amorphous Bi48In26Ta14S12 (at.%); ML-r²SCAN+rVV10 (remark: a learned potential made the glass); formation energy per atom -0.04 eV atom⁻¹
amorphous (HfO2)0.646(TiO2)0.198(ZrO2)0.115(Al2O3)0.042; ML-r²SCAN+rVV10 (remark: a learned potential made the glass); formation energy per atom -3.61 eV atom⁻¹
amorphous Ti60Sc18Sb22 (at.%); ML-r²SCAN+rVV10 (remark: a learned potential made the glass); formation energy per atom -0.34 eV atom⁻¹
amorphous (SiO2)0.611(Al2O3)0.146(Na2O)0.139(La2O3)0.104; ML-r²SCAN+rVV10 (remark: a learned potential made the glass); formation energy per atom -3.09 eV atom⁻¹
amorphous (ZnO)0.426(WO3)0.391(Ga2O3)0.183; ML-r²SCAN+rVV10 (remark: a learned potential made the glass); formation energy per atom -1.99 eV atom⁻¹
amorphous Ti51La49 (at.%); ML-r²SCAN (remark: a learned potential made the glass); formation energy per atom 0.22 eV atom⁻¹
amorphous Ag41Ge32S27 (at.%); ML-r²SCAN+rVV10 (remark: a learned potential made the glass); formation energy per atom 0.02 eV atom⁻¹
amorphous (GeO2)0.524(Ta2O5)0.19(TiO2)0.286; ML-r²SCAN+rVV10 (remark: a learned potential made the glass); formation energy per atom -2.52 eV atom⁻¹
amorphous Si60Ca21B12Y7 oxynitride with 50% N; ML-r²SCAN+rVV10 (remark: a learned potential made the glass); formation energy per atom -2.12 eV atom⁻¹
amorphous SnO2–HfO2–SiO2 (43 mol% SnO2, 38 mol% HfO2, 19 mol% SiO2); ML-r²SCAN+rVV10 (remark: a learned potential made the glass); formation energy per atom -2.67 eV atom⁻¹
amorphous Fe64Al22B14 (at.%); ML-r²SCAN (remark: a learned potential made the glass); formation energy per atom -0.04 eV atom⁻¹
amorphous Al62Sr32Ti6 oxide; ML-r²SCAN+rVV10 (remark: a learned potential made the glass); formation energy per atom -3.27 eV atom⁻¹
amorphous Si0.54Al0.27P0.19O0.94N0.68; ML-r²SCAN+rVV10 (remark: a learned potential made the glass); formation energy per atom -2.07 eV atom⁻¹
amorphous B50C22N28 (at.%, 2.970 g/cc); ML-r²SCAN+rVV10 (remark: a learned potential made the glass); formation energy per atom -0.27 eV atom⁻¹
amorphous Mg23Ga8Se69 (at.%); ML-r²SCAN+rVV10 (remark: a learned potential made the glass); formation energy per atom -0.61 eV atom⁻¹
amorphous Fe74Si14P12; ML-r²SCAN (remark: a learned potential made the glass); formation energy per atom -0.12 eV atom⁻¹
amorphous (GeO2)0.604(HfO2)0.292(Bi2O3)0.042(TiO2)0.062; ML-r²SCAN+rVV10 (remark: a learned potential made the glass); formation energy per atom -2.35 eV atom⁻¹
amorphous Li45As27Te28 (at.%); ML-r²SCAN+rVV10 (remark: a learned potential made the glass); formation energy per atom -0.52 eV atom⁻¹
amorphous Ni64Ca22W4P10 (at.%); ML-r²SCAN (remark: a learned potential made the glass); formation energy per atom -0.19 eV atom⁻¹
amorphous Si44Al36Ti20 oxynitride with 50% N; ML-r²SCAN+rVV10 (remark: a learned potential made the glass); formation energy per atom -2.13 eV atom⁻¹
amorphous (B2O3)0.231(SiO2)0.462(Al2O3)0.185(Ta2O5)0.123; ML-r²SCAN+rVV10 (remark: a learned potential made the glass); formation energy per atom -2.88 eV atom⁻¹
amorphous Ta58Hf30N12 (at.%); ML-r²SCAN (remark: a learned potential made the glass); formation energy per atom -0.20 eV atom⁻¹
amorphous (Nb2O5)0.66(Al2O3)0.34; ML-r²SCAN+rVV10 (remark: a learned potential made the glass); formation energy per atom -2.94 eV atom⁻¹
amorphous B63H26Si11 at 2.461 g/cm³; ML-r²SCAN+rVV10 (remark: a learned potential made the glass); formation energy per atom 0.25 eV atom⁻¹